ML-r2SCAN predicts that the Ga-Al compound Ga2Al13 (P-31m, #162) has a θ_Debye of 386 K.